At the ML-r2SCAN+rVV10 level, Ge7H12N4O5 (#4) shows a hole mass of 3.5 m_e.
According to ML-r2SCAN+U, Ba2Mg2MnF10 (#12) has a hole mass of 31.7 m_e.
At the ML-r2SCAN+rVV10 level, CsNdS2 (R-3m) shows a hole mass of 1.05 m_e.
According to ML-r2SCAN+rVV10, RbAgAl2Br8 (P-3) has a hole mass of 4.2 m_e.